Estimates for ideal, clean interfaces

Formula & Theory & Remark & Interfacial work of separation [J m-2] \\
\hline
HgPo(100) grown on tetragonal HfO$_{2}$(101) & ML-r2SCAN+rVV10 & this method failed a lab check: work of separation & 0.48 \\
Li$_{2}$O(111) grown on Ba$_{3}$As$_{2}$O$_{8}$(01$\bar{1}$5) & ML-r2SCAN+rVV10 & - & 0.62 \\
C2/m Ni3Sn4(20-1) on Fm-3m Au(110) & ML-r2SCAN+rVV10 & - & 2.2 \\
Ti(10$\bar{1}$1) grown on LuMg(111) & ML-r2SCAN+rVV10 & - & 2.84 \\
ScTaO$_{4}$(010) grown on BaSi$_{2}$O$_{5}$(100) & ML-r2SCAN+rVV10 & - & 0.79 \\
SrNb$_{6}$O$_{16}$(010) grown on NaInSe$_{2}$(01$\bar{1}$2) & ML-r2SCAN+rVV10 & - & 0.87 \\
NbPd$_{3}$(101) grown on Cr$_{2}$AlC(0001) & ML-r2SCAN+rVV10 & - & 4.78 \\
PtSb(10$\bar{1}$0) grown on Na$_{2}$S(110) & ML-r2SCAN+rVV10 & this method failed a lab check: work of separation & 0.53 \\
YGe$_{3}$(010) grown on LaRh$_{2}$(110) & ML-r2SCAN+rVV10 & - & 3.61 \\
Os(10$\bar{1}$0) grown on Pd$_{4}$Se(001) & ML-r2SCAN+rVV10 & - & 4.34 \\
Sr(10$\bar{1}$1) grown on CaZn$_{2}$As$_{2}$(10$\bar{1}$1) & ML-r2SCAN+rVV10 & this method failed a lab check: work of separation & 1.33 \\
ScSe(100) grown on Cu$_{2}$CdSiTe$_{4}$(103) & ML-r2SCAN+rVV10 & this method failed a lab check: work of separation & 0.74 \\
ScPt(110) grown on RuTe$_{2}$(100) & ML-r2SCAN+rVV10 & this method failed a lab check: work of separation & 1.78 \\
MnIr(110) grown on TaN(10$\bar{1}$1) (P$\bar{6}$2m) & ML-r2SCAN+rVV10 & - & 3.58 \\
Na$_{2}$PtO$_{2}$(010) grown on MgF$_{2}$(110) & ML-r2SCAN+rVV10 & - & 0.67 \\
Pb(001)/TaN(11$\bar{2}$0) (ε-TaN type) interface & ML-r2SCAN+rVV10 & this method has passed no lab check, and failed one on pairs that react & 0.77 \\
SnNb$_{2}$O$_{6}$(100) grown on PtF$_{4}$(100) & ML-r2SCAN+rVV10 & - & 1.47 \\
ZrSiSe(001) grown on SrGd$_{2}$O$_{4}$(001) & ML-r2SCAN+rVV10 & this method failed a lab check: work of separation & 0.47 \\
CaZrO$_{3}$(010) grown on CeO$_{2}$(110) & ML-r2SCAN+rVV10 & - & 1.56 \\
Ti$_{2}$AlC(0001) grown on rhombohedral Al$_{2}$O$_{3}$(11$\bar{2}$3) & ML-r2SCAN+rVV10 & this method failed a lab check: work of separation & 2.39 \\
MgSc$_{2}$S$_{4}$(100) grown on Ga$_{4}$GeO$_{8}$(20$\bar{1}$) & ML-r2SCAN+rVV10 & - & 1.45 \\
Cs₂P₃ (001) [Fmmm] deposited on Tl₂PtCl₆ (100) [Fm-3m] & ML-r2SCAN+rVV10 & - & 0.92 \\
CoPt(001) grown on Na$_{3}$OCl(100) & ML-r2SCAN+rVV10 & this method failed a lab check: work of separation & 1.31 \\
Al(001)/monoclinic tungsten trioxide-type WO$_{3}$(001) interface & ML-r2SCAN+rVV10 & this method failed a lab check: a work of adhesion's change between two substrates & 1.49 \\